Estimated by a model fitted to DFT

estimated r2SCAN+rVV10 run on Pmc21 AlGaN2(010) [wurtzite (10-10)] on I-42d MgSiAs2(100) finished: work of separation = 1.77 J/m²